Surrogate-model predictions

compound; space group; system; functional; remark; result
zinc-blende GaSb; -; K interstitial next to Cu substituting for Ga; estimated DFT-HSE06; shallow levels aren't counted; transition level below conduction band (0/-1) 0.73 eV
m-ZrO2; -; Nb substituting for Zr next to Ga substituting for O; estimated DFT-HSE06; shallow levels aren't counted; transition level below conduction band (+4/+2) 2.8 eV
ceria (CeO2); -; Li interstitial next to Si substituting for Ce; ML-predicted DFT-HSE06; shallow levels aren't counted; transition level below conduction band (+2/+1) 2.79 eV
A-La2O3; -; Te substituting for O next to Mo substituting for La; estimated DFT-HSE06; shallow levels aren't counted; transition level below conduction band (+2/+1) 2.84 eV
bixbyite In2O3; Ia-3, cubic; Ti substituting for In next to Mo substituting for In; ML-DFT-HSE06; shallow levels aren't counted; transition level below conduction band (+3/+2) 0.53 eV
cubic MgO; Fm-3m, cubic; Zn substituting for Mg next to I substituting for O; ML-DFT-HSE06; shallow levels aren't counted; transition level below conduction band (+2/+1) 5.81 eV
anatase TiO2; I4_1/amd, tetragonal; Cl interstitial next to Br substituting for O; ML-estimated DFT-HSE06; shallow levels aren't counted; transition level below conduction band (+1/0) 0.54 eV
cubic GaAs; -; Be substituting for Ga next to As on the Ga site; ML-estimated DFT-HSE06; shallow levels aren't counted; transition level below conduction band (+1/0) 0.64 eV
monoclinic HfO2; P2_1/c, monoclinic; Te substituting for O next to Cd substituting for Hf; ML-DFT-HSE06; shallow levels aren't counted; transition level below conduction band (+2/0) 3.74 eV
4H-SiC; P63mc; F on Si's site next to Se on Si's site; ML-predicted DFT-HSE06; shallow levels aren't counted; transition level below conduction band (+1/0) 0.99 eV
alpha-BeO; -; Si substituting for Be next to P substituting for O; estimated DFT-HSE06; shallow levels aren't counted; transition level below conduction band (+3/+2) 8.31 eV
CuAu-I ordered InGaAs2; -; Ti substituting for In next to As on the Ga site, ordered arrangement of the alloy atoms; ML-predicted DFT-HSE06; shallow levels aren't counted; transition level below conduction band (+3/+2) 0.59 eV
alpha-quartz SiO2; P3221; C on Si's site next to interstitial Li; ML-DFT-HSE06; shallow levels aren't counted; transition level below conduction band (-1/-2) 0.23 eV
monoclinic HfZrO4; Pc, monoclinic; W substituting for Hf next to P substituting for O, ordered arrangement of the alloy atoms; ML-DFT-HSE06; shallow levels aren't counted; transition level below conduction band (+7/+5) 3.84 eV
zinc-blende GaP; F-43m; S on P's site next to a vacancy of Ga; surrogate DFT-HSE06; shallow levels aren't counted; transition level below conduction band (-1/-2) 1.45 eV
c-Si; -; Co interstitial next to Pd on a lattice site; ML-estimated DFT-HSE06; shallow levels aren't counted; transition level below conduction band (0/-1) 0.25 eV
wurtzite GaN; P6_3mc, hexagonal; Ni interstitial next to a vacant Ga site; ML-DFT-HSE06; shallow levels aren't counted; transition level below conduction band (+2/+1) 3.09 eV
sapphire (Al2O3); -; Nb substituting for Al next to Ge substituting for Al; surrogate DFT-HSE06; shallow levels aren't counted; transition level below conduction band (-2/-3) 0.46 eV
sinoite (Si2N2O); -; O on the N site next to K substituting for Si; estimated DFT-HSE06; shallow levels aren't counted; transition level below conduction band (0/-1) 4.53 eV
monoclinic InGaZnO4; P2/m, monoclinic; Sc substituting for In next to Be substituting for In, ordered arrangement of the alloy atoms; surrogate DFT-HSE06; shallow levels aren't counted; transition level below conduction band (+2/+1) 2.96 eV
zinc-blende InP; F-43m, cubic; P self-interstitial next to Ga substituting for P; surrogate DFT-HSE06; shallow levels aren't counted; transition level below conduction band (+3/+1) 1.18 eV
sphalerite ZnSe; -; Ni interstitial next to Y substituting for Zn; ML-estimated DFT-HSE06; shallow levels aren't counted; transition level below conduction band (+2/+1) 1.82 eV
bixbyite Sc2O3; -; Hf substituting for Sc next to As substituting for O; ML-predicted DFT-HSE06; shallow levels aren't counted; transition level below conduction band (+3/+2) 3.91 eV
h-BN; -; Ti substituting for B next to Fe substituting for B; estimated DFT-HSE06; shallow levels aren't counted; transition level below conduction band (-1/-2) 0.25 eV